Values estimated by a neural network for real and hypothetical materials (not first-principles results)

We ran ML-r²SCAN on the (010) surface of orthorhombic Cs<sub>4</sub>Cu<sub>3</sub>F<sub>10</sub> (Cmce, no. 64) (from the bulk band edges) and found that its ionization potential is 4.56 eV.
We ran ML-HSE on a chlorine substitutional on oxygen (ClO) in tetragonal YZnAsO (P4/nmm, no. 129) (remark: further charges may be stable) and found that its transition level above valence band (+1/0) is 1.71 eV.
When a VNi<sub>2</sub>Ga contact on AlGaN<sub>2</sub>(000-1) is calculated with ML-r2SCAN with HSE06 band edges (remark: this method failed a lab check), the electron barrier is 2.05 eV.
We ran ML-r2SCAN+rVV10 on melt-quenched amorphous Hf<sub>32.6</sub>Al<sub>4.4</sub>Zn<sub>2.8</sub>O<sub>32</sub>N<sub>28.3</sub> (remark: a learned potential made the glass) and found that its density is 9.31 g/cm³.
We ran ML-r2SCAN+rVV10 with HSE06 band edges on an aluminum monovacancy (VAl) in tetragonal Sc<sub>2</sub>Al<sub>2</sub>Cu<sub>4</sub>Te<sub>7</sub>S (I-42m, no. 121) (at the allowed chemical potentials that minimize its formation energy) (remark: further charges may be stable) and found that its formation energy with Fermi level in mid gap is 1.52 eV.
When the (01-12) surface of trigonal Co<sub>11</sub>Ga (P-3m1, no. 164) is calculated with ML-r²SCAN, the work function is 4.82 eV.
When cubic Cs<sub>2</sub>SnCl<sub>6</sub>(111) grown on monoclinic YTaO<sub>4</sub>(001) is calculated with ML-r2SCAN+rVV10 with HSE06 band edges, the valence offset (film less substrate) is -0.01 eV.
When melt-quenched amorphous Si<sub>20.6</sub>Mg<sub>19</sub>O<sub>60.3</sub> is calculated with ML-r²SCAN (remark: a learned potential made the glass), the predicted gap with tail states is 4.27 eV.
We ran ML-r²SCAN on ZrMoO5 (P4/n) and found that its bulk modulus is 51.1 GPa.
We ran ML-r2SCAN+rVV10 on Fm-3m Au(111) on P2/c NiWO4(010) (remark: this method failed a lab check) and found that its work of separation is 0.71 J/m².
We ran ML-r²SCAN on a TiCr<sub>2</sub> contact on diamond(100) and found that its interface energy is 3.10 J/m².
When monoclinic C<sub>14</sub>H<sub>14</sub>BrNO<sub>2</sub> (Cc, no. 9) is calculated with ML-r2SCAN+rVV10, the mean electron effective mass is 7.0 electron masses.
We ran ML-r2SCAN+rVV10 on a neutral In vacancy in Zn8In6Bi9Au4 (P3m1) (In-rich) and found that its formation energy is 0.51 eV.
When hexagonal YbCdPb (P-62m, no. 189) is calculated with ML-revTPSS, the predicted band gap is 0.00 eV.
When tetragonal YPd<sub>4</sub>Zn<sub>2</sub> (I4/mmm, no. 139) is calculated with ML-r²SCAN, the plasma frequency is 4.74 eV.
When a tetragonal TiAl<sub>3</sub>(001)/rhombohedral RbNdSe<sub>2</sub>(10-14) stack is calculated with ML-r2SCAN+rVV10 with HSE06 band edges (remark: this method failed a lab check; 4f levels left out), the electron barrier is 0.48 eV.
When the (121) surface of tarapacaite (potassium chromate) (from the bulk band edges) is calculated with ML-r²SCAN, the ionization potential is 7.10 eV.
We ran ML-r2SCAN with HSE06 band edges on antisite lanthanum on the beryllium sublattice (LaBe) in monoclinic La<sub>2</sub>BeGeO<sub>6</sub> (P2<sub>1</sub>/c, no. 14) (at the allowed chemical potentials that minimize its formation energy) (remark: further charges may be stable) and found that its formation energy with Fermi level in mid gap is 4.16 eV.
We ran ML-r2SCAN+rVV10 on the (10-1) surface of monoclinic tungsten triselenide (P2<sub>1</sub>/m, no. 11) and found that its work function is 4.94 eV.
We ran ML-r2SCAN+rVV10 with HSE06 band edges on a W(110) coating on litharge-structured SnO(001) and found that its electron barrier is -0.08 eV.
We ran ML-r2SCAN+rVV10 with HSE06 band edges on an ε-Cu<sub>15</sub>Si<sub>4</sub>(100)/orthorhombic Ca<sub>2</sub>Sn(001) stack (remark: this method failed a lab check) and found that its electron barrier is 0.48 eV.
When a Sc(0001) coating on Ti-ended aluminium diboride-structured TiB<sub>2</sub>(0001) is calculated with ML-r2SCAN+rVV10 (remark: this method failed a lab check), the work of separation is 3.62 J/m².
When monoclinic Sm<sub>2</sub>RhSi<sub>2</sub> (C2/m, no. 12) is calculated with ML-r²SCAN, the formation energy is -0.98 eV per atom.
We ran ML-r2SCAN+rVV10 with HSE06 band edges on a Na(110) coating on TiO<sub>2</sub>(101) (rutile type) and found that its electron barrier is 0.20 eV.